ML estimates for known or invented materials (not simulated directly).

1. YGe/AlGaN<sub>2</sub>(0001) Schottky contact: ML-r2SCAN with HSE06 band edges (remark: this method failed a lab check) electron Schottky barrier 1.32 eV
2. PtTe<sub>2</sub>/4H-SiC(0001) Schottky contact: ML-r2SCAN with HSE06 band edges (remark: this method failed a lab check) electron Schottky barrier 0.93 eV
3. Ba on GaN(000-1): ML-r2SCAN with HSE06 band edges (remark: this method failed a lab check) electron Schottky barrier 1.79 eV
4. YIr2 on O-terminated diamond(110): ML-r2SCAN with HSE06 band edges (remark: this method failed a lab check) electron Schottky barrier 3.66 eV
5. Nb<sub>3</sub>Ga<sub>2</sub>/In<sub>2</sub>AsP(001) Schottky contact: ML-r2SCAN with HSE06 band edges (remark: this method failed a lab check) electron Schottky barrier -0.01 eV
6. Mg2Er on c-BN(001): ML-r2SCAN with HSE06 band edges (remark: this method failed a lab check; 4f levels left out) electron Schottky barrier 3.18 eV
7. Bi/AlN(10-10) Schottky contact: ML-r2SCAN with HSE06 band edges (remark: this method failed a lab check) electron Schottky barrier 2.77 eV
8. ZrOs<sub>2</sub>/AlN(10-10) Schottky contact: ML-r2SCAN with HSE06 band edges (remark: this method failed a lab check) electron Schottky barrier 2.73 eV